# Machine-learning estimates

| crystal | symmetry | theory | remark | result |
|---|---|---|---|---|
| RbIrBr6 | Cc | ML-r2SCAN+rVV10 | - | ΔH<sub>f</sub> -0.7 eV per atom |
| a-Ge–Te–Se–S (30 at.% Ge, 35 at.% Te, 23 at.% Se and 12 at.% S) | - | ML-r2SCAN with HSE06's shift | a learned potential made the glass; this method failed a lab check | predicted band gap energy by the Tauc method 0.9 eV |
| BL AlGeTe<sub>3</sub> | - | ML-r2SCAN+rVV10 | this method failed a lab check | interfacial work of separation 0.25 J m-2 |
| Mg<sub>4</sub>Mn<sub>3</sub>Si<sub>9</sub>Ni<sub>2</sub>Pd<sub>4</sub>Pt<sub>8</sub> | P-4m2, No. 115 | ML-r2SCAN | - | compression modulus 155 GPa |